Machine-learning estimates, not calculations

crystal  space group  system  theory  remark  result
cubic In2O3  -  complex of B incorporated on the In sublattice and Zn incorporated on the In sublattice  surrogate HSE  shallow levels aren't counted  transition level ε(2+/+) measured from the VBM 0.36 eV
zinc blende AsGa  F-43m, cubic  complex of Cu incorporated on the Ga sublattice and a F interstitial defect  ML-estimated HSE  shallow levels aren't counted  transition level ε(2-/3-) measured down from the CBM 0.33 eV
4H-SiC  P63mc  C on Si's site next to interstitial Ni  ML-predicted HSE  -  E_b (C_Si^0 + Ni_i^+ -> (C_Si–Ni_i)^+, energy cost of separating the pair) 1.16 eV
Y3Al5O12  Ia-3d  Te migration by the vacancy mechanism, garnet, on O's site, paired with a vacancy of O, charge +2  ML-r²SCAN  -  migration barrier 2.58 eV
cubic AsB  -  complex of Zn incorporated on the B sublattice and a H interstitial defect  ML-HSE  -  E_b (neutral defects, energy cost of separating the pair) 1.8 eV
tetragonal O2Zr  P4_2/nmc, tetragonal  diffusion of the Ti_Zr-V_Zr complex, charge state -4  ML-estimated r²SCAN  -  migration barrier 2.92 eV
β-Si3N4  P63/m  P on Si's site next to Ta on Si's site  ML-predicted HSE  -  E_b (P_Si^- + Ta_Si^- -> (P_Si–Ta_Si)^2-, energy cost of separating the pair) 1.54 eV
w-AlN  -  complex of Be incorporated on the Al sublattice and Cd incorporated on the Al sublattice  ML-HSE  -  E_b (Fermi energy at the conduction band edge, energy cost of separating the pair) -0.45 eV